Crystal	Functional	Remark	Estimated optical gap E_opt from Tauc extrapolation [eV]
a-Hf0.53P0.27Al0.16Ti0.04Ox	ML-r2SCAN with HSE06's shift	a learned potential made the glass; this method failed a lab check	4.74
a-Te0.81Ge0.13Sb0.06	ML-r2SCAN with HSE06's shift	a learned potential made the glass; this method failed a lab check	0.55